Estimates for ideal, clean interfaces

Task: estimate the ML-r2SCAN+rVV10 result for cubic ScAl3(100)/cubic LaRu2(100).
Answer: work of separation W_sep 3.6 J/m^2

Task: estimate the ML-r2SCAN+rVV10 result for P42/mnm CrO2(110) on Cmcm CaSO4(100) (remark: this method failed a lab check: work of separation).
Answer: work of separation W_sep 1 J/m^2

Task: estimate the ML-r2SCAN+rVV10 result for orthorhombic Ba2ZnSb2(110)/tetragonal HfO2(100).
Answer: work of separation W_sep 0.7 J/m^2

Q: What does ML-r2SCAN+rVV10 give for hexagonal CoSn(0001)/cubic PdSb2(111)?
A: The work of separation W_sep is 2.8 J/m^2.

Q: What does ML-r2SCAN+rVV10 give for tetragonal CoPt(001)/tetragonal ZnGeP2(100) (remark: this method failed a lab check: work of separation)?
A: The work of separation W_sep is 2.9 J/m^2.

Task: estimate the ML-r2SCAN+rVV10 result for hexagonal Er(10-11)/cubic Nb(110).
Answer: work of separation W_sep 3.1 J/m^2

Q: What does ML-r2SCAN+rVV10 give for W(111) (Im-3m)/tetragonal MoB(001)?
A: The work of separation W_sep is 4.7 J/m^2.

Q: What does ML-r2SCAN+rVV10 give for monoclinic CoGe(110)/hexagonal Zr2InN(0001)?
A: The work of separation W_sep is 4.4 J/m^2.

Task: estimate the ML-r2SCAN+rVV10 result for Sc-terminated ScB2(0001) covered by Ag(111) (remark: this method has passed no lab check, and failed one on pairs that react).
Answer: work of separation W_sep 2.8 J/m^2

Task: estimate the ML-r2SCAN+rVV10 result for orthorhombic TaB(010)/orthorhombic Ag3PS4(100) (remark: this method failed a lab check: work of separation).
Answer: work of separation W_sep 3.1 J/m^2

Task: estimate the ML-r2SCAN+rVV10 result for cubic Pd(111)/hexagonal Zn(0001).
Answer: work of separation W_sep 3.2 J/m^2

Task: estimate the ML-r2SCAN+rVV10 result for cubic CsHgF3(100)/tetragonal SnO2(100).
Answer: work of separation W_sep 1.2 J/m^2

Q: What does ML-r2SCAN+rVV10 give for cubic ScPd3(111)/tetragonal CoPt(001)?
A: The work of separation W_sep is 3.5 J/m^2.

Q: What does ML-r2SCAN+rVV10 give for Ru-terminated RuSi(111) covered by Pt(111) (remark: this method has passed no lab check, and failed one on pairs that react)?
A: The work of separation W_sep is 3.8 J/m^2.

Task: estimate the ML-r2SCAN+rVV10 result for hexagonal MgB2(10-11)/cubic TiC(100).
Answer: work of separation W_sep 2.8 J/m^2

Q: What does ML-r2SCAN+rVV10 give for cubic HfC(100)/tetragonal HgCdTe2(001) [zincblende (100)] (remark: this method failed a lab check: work of separation)?
A: The work of separation W_sep is 0.8 J/m^2.

Task: estimate the ML-r2SCAN+rVV10 result for hexagonal La(0001)/hexagonal Hf5Si3(10-10).
Answer: work of separation W_sep 2.7 J/m^2

Q: What does ML-r2SCAN+rVV10 give for P63/mmc Ti(0001) on P63/mmc NiSb(10-11)?
A: The work of separation W_sep is 3.7 J/m^2.

Task: estimate the ML-r2SCAN+rVV10 result for Pm-3m HoTl(111) on Pm-3m Ti3InN(111).
Answer: work of separation W_sep 2.6 J/m^2

Task: estimate the ML-r2SCAN+rVV10 result for cubic NdSb(100)/hexagonal BN(0001) (remark: this method failed a lab check: work of separation).
Answer: work of separation W_sep 0.3 J/m^2

Task: estimate the ML-r2SCAN+rVV10 result for tetragonal Pt2Si(112)/rhombohedral CaSnO3(01-12) (remark: this method failed a lab check: work of separation).
Answer: work of separation W_sep 1.7 J/m^2

Task: estimate the ML-r2SCAN+rVV10 result for orthorhombic ZrSi2(001)/cubic Xe(110) (remark: this method failed a lab check: work of separation).
Answer: work of separation W_sep 0.2 J/m^2

Q: What does ML-r2SCAN+rVV10 give for tetragonal ZrAl3(101)/cubic V(100)?
A: The work of separation W_sep is 3.6 J/m^2.

Q: What does ML-r2SCAN+rVV10 give for cubic ThRh3(111)/tetragonal RbAgO(101) (remark: this method failed a lab check: work of separation)?
A: The work of separation W_sep is 1.5 J/m^2.

Task: estimate the ML-r2SCAN+rVV10 result for hexagonal AuSn(0001)/cubic Co(100).
Answer: work of separation W_sep 2.8 J/m^2

Q: What does ML-r2SCAN+rVV10 give for cubic Rb2O(110)/orthorhombic LaGaO3(001)?
A: The work of separation W_sep is 0.9 J/m^2.

Task: estimate the ML-r2SCAN+rVV10 result for cubic PaAs(100)/orthorhombic IrGe(001).
Answer: work of separation W_sep 2.2 J/m^2

Task: estimate the ML-r2SCAN+rVV10 result for Fm-3m Ni(111) on P4/nmm PrOBr(001) (remark: this method failed a lab check: work of separation).
Answer: work of separation W_sep 0.5 J/m^2

Q: What does ML-r2SCAN+rVV10 give for cubic Ni3Si(110)/orthorhombic LaRh(010)?
A: The work of separation W_sep is 2.9 J/m^2.

Task: estimate the ML-r2SCAN+rVV10 result for Pm-3m YAg(110) on Pbcn Mo2C(111).
Answer: work of separation W_sep 3 J/m^2

Task: estimate the ML-r2SCAN+rVV10 result for P-3m1 Ta2C(01-11) on I41/amd Mo2N(100).
Answer: work of separation W_sep 4.2 J/m^2

Q: What does ML-r2SCAN+rVV10 give for cubic NbIr3(100)/cubic Ni3Si(100)?
A: The work of separation W_sep is 5.5 J/m^2.